Surrogate-model predictions

According to ML-estimated r2SCAN+rVV10, the TbHg (100)/SrZnF4 (001) interface (remark: this method failed a lab check: work of separation) has a work of separation of 1.97 J/m2.

According to ML-estimated r2SCAN+rVV10, the Ta2C (0001)/Ag2BaSnS4 (010) interface (remark: this method failed a lab check: work of separation) has a work of separation of 2.67 J/m2.

According to ML-estimated r2SCAN+rVV10, the PdAs2 (100)/YGe3 (010) interface has a work of separation of 2.3 J/m2.

According to ML-estimated r2SCAN+rVV10, the NiSb (10-10)/Ca (100) interface has a work of separation of 2.13 J/m2.